crystal; space group; case; functional; remark; result
Pb(111) on top of In2O3(01−12) (corundum structure); -; -; ML-r²SCAN+rVV10 with HSE06 band edges; -; n-type Schottky barrier -0.23 eV
Au16Fe7Hf6; Fm-3m; (211) facet; ML-r²SCAN; -; E_surf 1.48 J m-2
N8Si6Sr; Imm2; substitutional C impurity at the N site; ML-HSE; further charges may be stable; (+1/0) donor level above the valence band 0.32 eV
Mg6MnBeTe4Se4; P4bm; -; ML-HSE; -; clamped-ion dielectric permittivity ε(∞) 4.98
RhPt2Cu5; P21212; -; ML-r²SCAN; -; ħω_p 3.89 eV
amorphous hafnium scandium zirconium tungsten oxide (Sc/(Hf+Sc+Zr+W) = 0.22, Zr/(Hf+Sc+Zr+W) = 0.06, W/(Hf+Sc+Zr+W) = 0.06); -; -; ML-r²SCAN+rVV10; a learned potential made the glass; ρ 7.98 g cm⁻³
AsAuGe; C2; substitutional Se impurity at the As site, at the chemical potential limit most favorable to the defect; ML-r²SCAN with HSE06 band edges; further charges may be stable; defect formation energy at mid-gap 0.38 eV
AlAs1−xSbx (x = 0.1875)/In0.5625Ga0.4375As0.625P0.375 heterojunction (substrate: GaAs(001)); -; -; ML-HSE06+SOC; this method failed a lab check; barrier height for holes going from AlAs0.8125Sb0.1875 to In0.5625Ga0.4375As0.625P0.375 -0.15 eV
P4/mmm BaNb4O6(001) on Fm-3m TiC(100); -; -; ML-r²SCAN+rVV10; this method failed a lab check; work of separation 1.92 J m-2
amorphous tin germanium zinc oxide (Ge/(Sn+Ge+Zn) = 0.37, Zn/(Sn+Ge+Zn) = 0.22); -; -; ML-r²SCAN+rVV10; a learned potential made the glass; formation energy per atom (E_form) -1.69 eV per atom
Mg2NbN3; C2/c; Ti on Nb's site; ML-HSE; further charges may be stable; (0/-1) acceptor level above the valence band 0.04 eV
InAs(110) deposited on GaAs(110); -; -; ML-r²SCAN+rVV10 with HSE06 band edges; -; barrier height for holes going from InAs to GaAs -0.12 eV